Machine-learning estimates, not calculations

Within ML-estimated r2SCAN+rVV10, Ag (001)/andalusite-type Al₂SiO₅ (001) (remark: this method failed a lab check: a work of adhesion's change between two substrates) is found to have a separation work of 0.68 J/m².